Estimated by a model fitted to DFT

- monoclinic HfO2, As_O-Mg_Hf complex: ML-predicted HSE06 pair binding energy (As_O(0) + Mg_Hf(-2) → As_O–Mg_Hf(-2)) 0.65 eV
- 4H-SiC, nearest-neighbor pair of an extra, interstitial Na atom and F on the C site: ML-HSE06 (remark: shallow levels aren't counted) transition level above valence band (+1/0) 2.32 eV